Surrogate-model predictions

Formula	Method	Remark	Work of interfacial separation [J m-2]
Cmcm BaZnOS(110) on P-3m1 BaMg2As2(10-11)	ML-estimated r2SCAN+rVV10	-	1.4
Ru₂B₃(101̄2)/LiTl(110)	ML-estimated r2SCAN+rVV10	-	2.48
TiSe(101̄0)/Sc₂Te₃(001)	ML-estimated r2SCAN+rVV10	this method failed a lab check: work of separation	0.48
Fm-3m LuS(100) on I4/mmm Sr2ZnN2(001)	ML-estimated r2SCAN+rVV10	this method failed a lab check: work of separation	2.19
SmRh(110)/Fe(111)	ML-estimated r2SCAN+rVV10	-	3.43
Pm-3m SmRh(100) on P-1 HfZrO4(001) [baddeleyite (001)]	ML-estimated r2SCAN+rVV10	this method failed a lab check: work of separation	2.09
LaRh₂(111)/Ti₃SiC₂(0001)	ML-estimated r2SCAN+rVV10	-	3.95
Fd-3m SrPd2(110) on Fm-3m Au(100)	ML-estimated r2SCAN+rVV10	-	2.48